Surrogate-model predictions.

crystal & symmetry & theory & static dielectric constant \\
\hline
rhombohedral AgGaAlNaS₄ & R3, no. 146 & ML-DFT (r2SCAN) & 7.8 \\
orthorhombic BiAsS₃ & Pnma, no. 62 & ML-r²SCAN and r²SCAN+rVV10 & 80 \\
tetragonal Ba₂AsF & I4₁/amd, no. 141 & ML-HSEsol & 21.0 \\
monoclinic FeSr₂TeO₆ & P2₁/c, no. 14 & ML-r²SCAN+U and HSE06 & 15.3 \\
monoclinic GaNd₅Ge₂O₁₃ & P2₁/m, no. 11 & ML-DFT (r2SCAN) & 14.6 \\
CsAlAs2S5 & P1 & ML-DFT (r2SCAN) & 9.0 \\
monoclinic KAuS₂O₈ & C2/c, no. 15 & ML-DFT (r2SCAN) & 5.98 \\
rhombohedral SmBa₃PS₆ & R-3c, no. 167 & ML-r²SCAN and r²SCAN+rVV10 & 15.1 \\
Nb2PSe5S5 & P21212 & ML-r²SCAN and r²SCAN+rVV10 & 6.55 \\
rhombohedral HfHgO₃ & R3c, no. 161 & ML-DFT (r2SCAN) & 44.2 \\
SrPt(VO4)2 & C2/m & ML-DFT (r2SCAN) & 10.5 \\
tetragonal ThRb₂Te₃ & I4mm, no. 107 & ML-r²SCANh & 10.8 \\
cubic Ba₅Se₄S & P-43m, no. 215 & ML-r²SCAN and r²SCAN+rVV10 & 10.9 \\
rhombohedral TiHgSe₃ & R3c, no. 161 & ML-DFT (r2SCAN) & 58.9 \\
K2CuAsSe4 & Pmn21 & ML-r²SCAN and r²SCAN+rVV10 & 9.1 \\
Ge2H3KN8O2 & P-1 & ML-r²SCAN and r²SCAN+rVV10 & 5.28 \\
orthorhombic V₂Bi₄O₁₁ & Immm, no. 71 & ML-DFT (r2SCAN) & 63.3 \\
orthorhombic Ga₂SiO₅ & Cmcm, no. 63 & ML-DFT (r2SCAN) & 14.3 \\
Dy2FeMnO6 & P21/c & ML-r²SCAN+U and HSE06 & 20.3 \\
monoclinic Cr₂FeSeS₃ & Cm, no. 8 & ML-DFT (r2SCAN) & 16.5 \\
tetragonal TcAgO₄ & I4₁/a, no. 88 & ML-DFT (r2SCAN) & 9.6 \\
monoclinic In₃AgSe₅ & Cm, no. 8 & ML-r²SCAN and r²SCAN+rVV10 & 13.1 \\
monoclinic Sn₂Sc₃SbTe₈ & P2₁/m, no. 11 & ML-r²SCAN+rVV10 & 37.8 \\
rhombohedral OsKF₆ & R-3, no. 148 & ML-r²SCAN and HSE06 & 5.16 \\